1. Mg10Zn5Cd5Te8Se12 (space group I-42m): ML-r2SCAN+rVV10 mean lattice thermal conductivity with one isotope of each element at 300 K by the Boltzmann equation in r2SCAN 4.8 W/(m K)
2. C11H10BrNO2 (space group R-3m), temperature: 300 K: ML-r²SCAN isotopically pure lattice thermal conductivity 1.55 W/(m K)
3. Gd3InO6 (space group P-1), temperature: 300: ML-r²SCAN mean lattice thermal conductivity with one isotope of each element at 300 K by the Boltzmann equation in r2SCAN 5.6 W/(m K)
4. RaPdTeO6 (space group P312): ML-r2SCAN+rVV10 mean lattice thermal conductivity with one isotope of each element at 300 K by the Boltzmann equation in r2SCAN 8.0 W/(m K)
5. InGeS3 (space group I212121), at 300 K: ML-r2SCAN+rVV10 isotopically pure lattice thermal conductivity 1.98 W/(m K)
6. RbNbO2 (space group P63/mmc), temperature: 300 K: ML-r²SCAN isotopically pure lattice thermal conductivity 26.0 W/(m K)
7. HgSrTe2 (space group P-4m2), temperature: 300: ML-r2SCAN+rVV10 mean lattice thermal conductivity with one isotope of each element at 300 K by the Boltzmann equation in r2SCAN 0.50 W/(m K)
8. YSN3 (space group C2/c): ML-r²SCAN mean lattice thermal conductivity with one isotope of each element at 300 K by the Boltzmann equation in r2SCAN 5.5 W/(m K)
9. BaV2O6 (space group Pnma): ML-r²SCAN mean lattice thermal conductivity with one isotope of each element at 300 K by the Boltzmann equation in r2SCAN 2.28 W/(m K)
10. Mg7ZnCd4Te4Se8 (space group Cc), temperature: 300 K: ML-r2SCAN+rVV10 isotopically pure lattice thermal conductivity 4.0 W/(m K)
11. TlGeCl3 (space group R3m), temperature: 300 K: ML-r2SCAN+rVV10 isotopically pure lattice thermal conductivity 0.47 W/(m K)
12. Ba3HgO4 (space group R-3), temperature: 300: ML-r²SCAN mean lattice thermal conductivity with one isotope of each element at 300 K by the Boltzmann equation in r2SCAN 1.60 W/(m K)
13. Li5PaS5 (space group C2/m): ML-r²SCAN mean lattice thermal conductivity with one isotope of each element at 300 K by the Boltzmann equation in r2SCAN 2.98 W/(m K)
14. Cu2Ge2TeS3 (space group C2): ML-r²SCAN mean lattice thermal conductivity with one isotope of each element at 300 K by the Boltzmann equation in r2SCAN 4.6 W/(m K)
15. Ra2NiNpO6 (space group Fm-3m), at 300 K: ML-r2SCAN+U isotopically pure lattice thermal conductivity 5.6 W/(m K)
16. TiAl7W21SO46 (space group Fmm2), temperature: 300 K: ML-r2SCAN+U isotopically pure lattice thermal conductivity 16.3 W/(m K)